Predictions of a model fitted to DFT for real and hypothetical materials (not calculations):

InN/Ga0.5Al0.5N on GaN(10−10); ML-HSE06+SOC (remark: this method failed a lab check); conduction-band offset (Al0.5Ga0.5N minus InN) 1.65 eV